ML-r2SCAN with hybrid band edges gives WSe2 monolayer with an a-Y2O3 overlayer (remark: a learned potential made the glass; this method failed a lab check) an electron barrier of 2.63 eV. ML-r2SCAN+rVV10 with HSE06 band edges predicts that the P6_3/mcm Nb5N6(10-10)/I-42d CuInTe2(110) contact, fit 2 (remark: this method failed a lab check) has an electron barrier of 0.28 eV. ML-r2SCAN+rVV10 with HSE06 band edges predicts that Os(0001) bonded to TiO2-ended SrTiO3(001) (cubic perovskite structure) has an electron barrier of 0.44 eV. ML-r²SCAN predicts that tetragonal CuZn2GaS4 (I-42m) has a bulk modulus of 82 GPa. ML-r²SCAN gives monoclinic LaSbO4 (P2_1/c) an electron effective mass of 0.58 electron masses. ML-r²SCAN gives rhombohedral MoOsC2 (R-3m) a formation energy of 0.14 eV per atom. ML-r2SCAN+rVV10 gives bilayer SiAs2 (remark: this method failed a lab check) a work of separation of 0.291 J/m². ML-r2SCAN with HSE06 band edges predicts that the InGaP2(001)/LaZn4 interface (remark: this method failed a lab check) has an electron barrier of 0.57 eV. ML-r2SCAN+rVV10 gives amorphous Zr59Ti18Cu14Al9 oxynitride with 29% N (remark: a learned potential made the glass) a Young's modulus of 141 GPa. ML-r2SCAN with HSE06's shift predicts that melt-quenched amorphous (MgO)0.71(Ta2O5)0.29 (remark: a learned potential made the glass; this method failed a lab check) has an estimated Tauc gap of 4.98 eV. ML-r2SCAN+rVV10 with HSE06 band edges gives the WSe2 monolayer/1T-TaS2 interface (remark: this method failed a lab check) an electron barrier of 1.54 eV. ML-r2SCAN with HSE06 band edges gives a Zn interstitial in gamma-B (growth conditions most conducive to defect formation) (remark: further charges may be stable) a formation energy with Fermi level in mid gap of 3.46 eV. ML-r2SCAN+rVV10 predicts that melt-quenched amorphous Ge19Te32Se49 (at.%) (remark: a learned potential made the glass) has a formation energy of -0.06 eV/atom. ML-r²SCAN gives hexagonal SrCa2In6O12 (P-6) an electronic permittivity of 4.19. ML-r2SCAN+rVV10 gives monoclinic Tl4PuS4 (C2/m) an electron effective mass of 7.5 electron masses. ML-r²SCAN predicts that dilute-limit Ba incorporation in hexagonal Y (P6_3/mmc) has a heat of solution from its element of 1.00 eV.